Approximate values from a learned model for possibly hypothetical materials (not calculations)

Formula; Space group; Case; Method; Migration barrier [eV]
NbO2; P4_2/mnm; vacancy-mediated oxygen self-diffusion, ion charge: -2, path: the easiest; ML-r2SCAN+U on a learned potential's paths; 1.29